Estimates, from a fitted model

Nominal ML-estimated energy gap of LaTm3S6: 1.79 electron volts
Nominal ML-estimated optical dielectric constant of Tl0.85Li0.15Cl: 3.6
Nominal ML-estimated shear modulus of MgCaSi1.2Ge0.8O6: 73 GPa
Nominal ML-estimated elastic modulus of Cu2In0.17Ge0.83Te3: 43.5 GPa
Nominal ML-estimated volume per atom of SiAg4: 16.7 Å³ per atom
Nominal ML-estimated volume per atom of C6Li15P2ON2.85Br0.15: 12.0 Å³ per atom
Nominal ML-estimated volume per atom of HgCd13GeTe13Se3: 34 Å³ per atom
Nominal ML-estimated coefficient of thermal conductivity of CdZn2MgK4As4: 0.017 W/(cm K)
Nominal ML-estimated lattice constant a of FeMgErO4 [R-3m]: 4.72 Å
Nominal ML-estimated highest optical phonon frequency of W2Nb2O9: 870 cm⁻¹
Nominal ML-estimated coefficient of thermal conductivity of SrBePO4F: 0.016 W/(cm K)
Nominal ML-estimated refractive index of ZnIn2S3.4Se0.6: 2.36
Nominal ML-estimated energy gap of Ca2V0.4Mn1.6O7: 2.15 electron volts
Nominal ML-estimated volume per atom of BaMo0.75W0.25O4: 16.6 Å³ per atom
Nominal ML-estimated melting point of GeNNaO [Pnma]: 1353 K
Nominal ML-estimated shear modulus of Ga0.89Hf0.11: 36.7 GPa